Hf9Co7 (No. 175)
functional: ML-GGA-PBEsol
ρ(300 K): 109 μΩ-cm

Sr6Sc2Al4O15 (Cc)
functional: ML-r²SCAN
r2SCAN electronic dielectric constant: 3.40

a-Al2O3–crystalline Hf3YC4 interface
functional: ML-r²SCAN
remark: a learned potential made the glass; this method failed a lab check
effective work function: 3.65 eV

V3InC4 (No. 65), In–V exchange defect, charge: 0
functional: ML-r²SCAN
formation energy of a pair of neighbouring anti-site defects: 2.98 eV

Rb2LiLuBr6 (No. 225)
functional: ML-r2SCAN+rVV10
effective mass of holes: 1.42 mₑ

Co3Zn2Ta3O14 (No. 166)
functional: ML-r²SCAN
effective mass of holes: 5.2 mₑ

ZnSr3Hf4O12 (P4/mmm), O migration by the vacancy mechanism, charge: -2, path: the easiest
functional: ML-r2SCAN on a learned potential's paths
migration barrier: 0.65 eV

SrCu4Si2(0001) surface (No. 166)
functional: ML-r²SCAN
surface energy: 1.15 J/m2

AgTa(PO4)2 (No. 12)
functional: ML-r²SCAN
effective mass of holes: 10.1 mₑ

Re(0001) on CaO(001) (rock salt structure)
functional: ML-r2SCAN+rVV10
remark: this method failed a lab check
ideal work of separation (W_sep): 1.00 J/m2

CsKCa5Sb2As2 (No. 99), at 300 K
functional: ML-r2SCAN+rVV10
monoisotopic lattice thermal conductivity: 1.42 W/m-K

glassy Te-Ge-Ag-Ga (24 at.% Ge, 14 at.% Ag and 13 at.% Ga, balance Te)
functional: ML-r2SCAN+rVV10
remark: a learned potential made the glass
volumetric mass density: 5.96 g cm⁻³

SrZrO3–AgTa0.25Sb0.75O3 heterointerface, pseudomorphic on La0.5Y0.5AlO3(001)
functional: an ML model of a dielectric-dependent hybrid with spin–orbit coupling
remark: this method failed a lab check
valence band offset E_v(first layer) − E_v(second layer): -0.84 eV

Ra3ZnO4(01-12) surface (No. 167), from the bulk band edges
functional: ML-HSE06
ionization potential: 3.38 eV

Ga3Ir8Ru16(110) surface (No. 107)
functional: ML-RPBE
DFT-RPBE adsorption energy E_ads of H: -0.47 eV

Zn2TeS (I-42d), (001) surface, from the bulk band edges
functional: ML-r2SCAN+rVV10
ionization potential: 5.42 eV

Na2S2O7 (No. 2)
functional: ML-HSE06
high-frequency dielectric constant: 2.22

Mg8In7SbF40 (No. 5)
functional: ML-r²SCAN
ΔE_f: -3.21 eV atom⁻¹

YGaFe6F24 (C2)
functional: ML-r2SCAN+U
ΔE_f: -2.89 eV atom⁻¹

Ba3Lu2O5Te (No. 123)
functional: ML-r²SCAN
remark: without LO-TO splitting
ω_max(Γ): 708 1/cm

cubic CsAu (110)/hexagonal K3As (0001) interface
functional: ML-r2SCAN+rVV10 with HSE06 band edges
valence band offset E_v(film) − E_v(substrate): -0.50 eV

Fr2CuICl6 (No. 139)
functional: ML-r2SCAN+rVV10
effective mass of holes: 0.48 mₑ

Y3ScSi3 (No. 63)
functional: ML-r²SCAN
shear modulus: 57 GPa

tetragonal AlGaAs2 (112) [zincblende (110)] with a TiO2 (101) (P42/mnm) overlayer
functional: ML-r2SCAN+rVV10
remark: this method failed a lab check
separation work: 0.88 J/m2

GeTa2Te4 (2L)
functional: ML-r2SCAN+rVV10
remark: this method failed a lab check
interfacial work of separation: 0.341 J/m2

SnSe2S6 (No. 146)
functional: ML-r2SCAN+rVV10
remark: without LO-TO splitting
ω_max(Γ): 400 1/cm

interface between Cu3Au (111) and La2O3 (0001)
functional: ML-r2SCAN+rVV10
remark: this method failed a lab check
ideal work of separation (W_sep): 0.91 J/m2

CaPtBi2 (No. 129), Ca–Pt exchange defect, charge: 0
functional: ML-r²SCAN
formation energy of a pair of neighbouring anti-site defects: 2.13 eV

olivine-type Ca2SiSe4, Ru_i, in the growth that favours it most
functional: ML-r2SCAN+rVV10 with HSE06 band edges
remark: further charges may be stable
formation energy with the Fermi level at midgap: 2.83 eV

B1 KF (100)/rhombohedral Ga2O3 (01-12) interface
functional: ML-r2SCAN+rVV10 with HSE06 band edges
valence band offset E_v(film) − E_v(substrate): -2.56 eV

La0.5Y0.5LuO3–Sr0.5Pb0.5ZrO3 heterointerface, pseudomorphic on La0.5Bi0.5In0.5Lu0.5O3(001)
functional: an ML model of a dielectric-dependent hybrid with spin–orbit coupling
remark: this method failed a lab check
conduction band offset E_c(second layer) − E_c(first layer): -1.82 eV

PtAl2/Si (111) stack
functional: ML-r2SCAN with HSE06 band edges
remark: this method failed a lab check
Schottky barrier Φ_n: 0.74 eV